Output of a DFT surrogate for known or invented materials (not simulated directly):

When LaMgBiO in P4/nmm, tetragonal (temperature: 300) is calculated with ML-r2SCAN, the Tr(κ$_L$)/3 of the isotopically pure material at 300 K (BTE, r2SCAN functional) is 4 W m-1 K-1.